Surrogate-model predictions

Formula; Symmetry; System; Functional; Remark; (-1/-2) thermodynamic transition level above the valence band edge [eV]
monoclinic HfO2; P2_1/c, No. 14; Sr–Ni defect pair (Sr_Hf–Ni_i); ML-estimated HSE06 hybrid DFT; shallow levels aren't counted; 3.76